Rough figures, taken from calculations and perturbed at random

Within approximate HSE06, Li substituting for Al paired with Sc occupying one Al site at nearest-neighbour distance in wurtzite AlN is found to have a (0/-1) level measured from the valence band maximum of 0.8 eV.
Within approximate HSE06, the Al-on-Si substitution and B substituting for Si side by side in 3C-SiC is found to have a 0/-1 level relative to the VBM of 0.45 eV.